Machine-learning estimates, not calculations

Ir(111) coating on Mo<sub>2</sub>N(100) (anti-anatase type) / ML-estimated r²SCAN+rVV10 (remark: this method has passed no lab check, and failed one on pairs that react) / interfacial cleavage energy 4.23 J/m²
Sr(111) on PtSi(011) (MnP structure) / ML-estimated r²SCAN+rVV10 (remark: this method has passed no lab check, and failed one on pairs that react) / interfacial cleavage energy 2.4 J/m²
FeNi<sub>3</sub>(111) [Pm-3m] deposited on TaB<sub>2</sub>(10-11) [P6/mmm] / ML-estimated r²SCAN+rVV10 / work of separation (WoS) 4.33 J/m²
Pm-3n Nb3Te(100) on Pbcn Rh2O3(100) / ML-estimated r²SCAN+rVV10 (remark: this method failed a lab check: work of separation) / work of separation (WoS) 4.56 J/m²
Hf<sub>3</sub>Si<sub>2</sub>(110) [P4/mbm] deposited on Ni<sub>3</sub>Ge(110) [Pm-3m] / ML-estimated r²SCAN+rVV10 / work of separation (WoS) 5.55 J/m²
ZrSi(111) [Cmcm] deposited on Al(111) [Fm-3m] / ML-estimated r²SCAN+rVV10 / work of separation (WoS) 2.13 J/m²
BaBiO<sub>3</sub>(10-1) [C2/m] deposited on CuInTe<sub>2</sub>(110) [I-42d] / ML-estimated r²SCAN+rVV10 / work of separation (WoS) 1.12 J/m²
C2/c Cu6Sn5(110) on Fm-3m Th(100) / ML-estimated r²SCAN+rVV10 / work of separation (WoS) 2.73 J/m²
Fd-3m TiW(100) [bcc (100)] on Pnma BaI2(001) / ML-estimated r²SCAN+rVV10 (remark: this method failed a lab check: work of separation) / work of separation (WoS) 0.83 J/m²
Pnma Sb2Se3(100) on P21/m Bi2In4S9(001) / ML-estimated r²SCAN+rVV10 / work of separation (WoS) 0.45 J/m²
Fm-3m Pd(110) on P63mc ZnS(0001)B / ML-estimated r²SCAN+rVV10 (remark: this method failed a lab check: work of separation) / work of separation (WoS) 1.69 J/m²
Cmme Pb2OClF(010) on Pm-3m BaSnO3(100) / ML-estimated r²SCAN+rVV10 / work of separation (WoS) 0.56 J/m²
CaP(10-10) [P-62m] deposited on SrO(100) [Fm-3m] / ML-estimated r²SCAN+rVV10 / work of separation (WoS) 0.85 J/m²
Cs<sub>2</sub>HgO<sub>2</sub>(001) [I4/mmm] deposited on Te(10-10) [P3<sub>1</sub>21] / ML-estimated r²SCAN+rVV10 / work of separation (WoS) 0.27 J/m²
Ti<sub>5</sub>Se<sub>4</sub>(100) [I4/m] deposited on Ca<sub>3</sub>SiO(100) [Pnma] / ML-estimated r²SCAN+rVV10 (remark: this method failed a lab check: work of separation) / work of separation (WoS) 0.66 J/m²
RuAl(110) [Pm-3m] deposited on Li<sub>3</sub>P(10-10) [P6<sub>3</sub>/mmc] / ML-estimated r²SCAN+rVV10 (remark: this method failed a lab check: work of separation) / work of separation (WoS) 1.59 J/m²